compound & space group & method & remark & predicted least direct gap [eV] \\
\hline
C16H16ClNO2 & P-1 & ML-HSE & - & 3.74 \\
orthorhombic As$_7$FeMn$_{14}$O$_{36}$ & No. 59 & ML-HSE & - & 2.26 \\
monoclinic AgBiF$_4$ & No. 15 & ML-HSE & - & 4.87 \\
LiZnInF6 & P42nm & ML-HSE & - & 6.53 \\
monoclinic calcium sulfite & No. 4 & ML-HSE & - & 6.06 \\
hexagonal Ca$_6$Ge$_3$O$_{18}$TiZr$_2$ & No. 186 & ML-PBE0 & - & 5.87 \\
tetragonal O$_4$SbY & No. 125 & ML-r²SCAN & - & 3.14 \\
orthorhombic lithium zinc phosphate & No. 62 & ML-r²SCAN & - & 4.87 \\
triclinic Cr$_6$F$_2$O$_{32}$Si$_2$Sn$_{10}$Zn & No. 2 & ML-r²SCAN & - & 1.03 \\
Cs2IBr & C2/m & ML-r2SCAN+rVV10 & - & 4.41 \\
orthorhombic AuO$_6$PdY$_2$ & No. 63 & ML-HSE & - & 1.54 \\
orthorhombic Hf$_3$Na$_2$O$_{10}$OsSc & No. 71 & ML-HSE & - & 1.81 \\
tetragonal Ag$_2$S$_2$Sr & No. 141 & ML-HSE & - & 3.07 \\
monoclinic Ca$_2$Cl$_9$CrK$_3$ & No. 12 & ML-HSE & - & 3.53 \\
orthorhombic As$_2$Cd$_2$Te & No. 17 & ML-r²SCAN & - & 0.87 \\
tetragonal DyO$_4$Tl & No. 125 & ML-HSE & 4f levels left out & 2.37 \\
Mg2GePb2I2Br12 & P-31c & ML-HSE & - & 2.81 \\
monoclinic H$_{10}$HgN$_4$S$_2$ & No. 15 & ML-HSE & - & 3.76 \\
monoclinic As$_3$H$_3$S$_2$Te$_4$ & No. 7 & ML-r²SCAN & - & 1.23 \\
monoclinic Br$_2$CuSe$_2$ & No. 12 & ML-r2SCAN+rVV10 & - & 0.47 \\
trigonal F$_6$Mn$_2$Pb & No. 162 & ML-HSE & - & 4.69 \\
monoclinic C$_6$H$_{16}$Br$_2$GeAs$_2$ & No. 15 & ML-HSE & - & 3.90 \\
orthorhombic AgS$_2$ScSeSn & No. 63 & ML-HSE & - & 1.87 \\
rhombohedral La$_4$O$_{33}$Sm$_2$Ti$_{12}$ & No. 166 & ML-HSE & 4f levels left out & 4.06 \\
orthorhombic GeH$_4$O$_{12}$Sr$_6$Ti$_3$ & No. 33 & ML-HSE & - & 4.46 \\
rhombohedral IrNaO$_6$Sr$_3$ & No. 167 & ML-r²SCAN & - & 0.26 \\
monoclinic AgNaSe$_3$U & No. 6 & ML-r2SCANh & - & 1.54 \\
tetragonal Ga$_2$S$_4$Te & No. 126 & ML-HSE & - & 2.89 \\
triclinic C$_7$H$_9$N$_2$O$_4$V & No. 2 & ML-r2SCAN+rVV10 & - & 2.77 \\
tetragonal F$_8$Na$_3$Nb & No. 121 & ML-r²SCAN & - & 5.29 \\
trigonal GaS$_5$TaW & No. 143 & ML-r2SCAN+rVV10 & - & 0.71 \\
orthorhombic BaBrH$_3$Hg & No. 33 & ML-r2SCAN0 & - & 4.81 \\